# Learned estimates of DFT results for possibly hypothetical materials (not simulated directly)

Fm-3m ZrC(100) on P42/mnm MgF2(110) was studied in ML-r²SCAN+rVV10 with HSE06 band edges (remark: this method failed a lab check), where its Ec − EF at the interface equals 2.35 eV. Within ML-r²SCAN+D3, amorphous Si14As25Te61 (remark: a learned potential made the glass) is found to have a ΔEf of 0.07 eV/atom. Within ML-r²SCAN+rVV10 with HSE06 band edges, AgBr (100) on InAs (100) is found to have a VBM of AgBr relative to InAs of -0.88 eV. the a-SiO2/a-HfO2 heterostructure with a ternary oxide interlayer of 75 cation% Mg and 25 cation% Ra was studied in ML-r²SCAN (remark: a learned potential made the glass; this method failed a lab check; the HfO2 is largely crystalline), where its shift in threshold voltage equals -0.616 V.